These notes report only estimates from a machine-learned model of what the named methods would give, not calculations or measurements. Some random noise has been added.

Using ML-estimated r2SCAN+rVV10, we find that the interfacial work of separation (both surfaces relaxed, impurity retained by the one that binds it more strongly) for the interface between Ni(111) and N-ended ε-Fe2N-type Ta2N(11-21) containing 10.8 F atoms per square nanometre (remark: this method has passed no lab check, and failed one on pairs that react) is 0.61 J/m2.
For the relaxed adhesion energy (work per area to split the interface, minimized over which surface keeps the impurity) for Ir(111) on rutile-type OsO2(110) with 3.3e14 atoms/cm² of H between them (remark: not checked against measurements), the ML-estimated r2SCAN value is 1.1 J/m2.
The predicted relaxed adhesion energy (work per area to split the interface, minimized over which surface keeps the impurity) for B-ended aluminium diboride-type NbB2(0001) covered first with an amount of F equivalent to 0.15 ML and then with Be(0001) (remark: this method has passed no lab check, and failed one on pairs that react), using ML-estimated r2SCAN+rVV10, is about 1.4 J/m².
Result for a film of Pd(111) on rock salt-type TiN(001) with C at a coverage of 1/4 ML at the interface (remark: not checked against measurements), ML-estimated r2SCAN level, relaxed film-substrate work of separation: 1.3 J/m2.
